ML estimates for known or invented materials.

monolayer ZrSe2 on TaC(100) by ML-r²SCAN+rVV10 with HSE06 band edges (remark: this method failed a lab check) → barrier height Φ_Bn 0.23 eV
TaAgCs₂S₄ (space group Fddd, orthorhombic) by ML-DFT-r2SCAN → total (electronic + ionic) dielectric constant 6.46
Zn₅Be₄Mg₄Ca₉S₂₂ (space group P1, triclinic) by an ML model of an optimally tuned hybrid with spin-orbit coupling → estimated bandgap 4.64 eV
IrTi₆Zr₃CeRb₂O₁₉ (space group Cm, monoclinic) by ML-r²SCAN+U → effective mass of a hole (m*_h) 14.4 mₑ
K3Na2Ta4Tl3Te12 (space group Amm2) by ML-DFT-HSE06 → estimated bandgap 1.08 eV
Hf₃ScC₃N (space group R3m, rhombohedral), (011̄8) surface by ML-DFT-r2SCAN → surface energy 1.74 J/m^2
Ba2Hg(BO3)2 (space group R-3c) by ML-DFT-r2SCAN → high-frequency relative permittivity 3.37
IrLu₇Gd₈O₂₄ (space group P1̄, triclinic), cerium incorporated on the lutetium sublattice (Ce_{Lu}) by ML-r²SCAN with HSE06 band edges (remark: further charges may be stable) → (0/+) thermodynamic transition level above the valence band edge 2.22 eV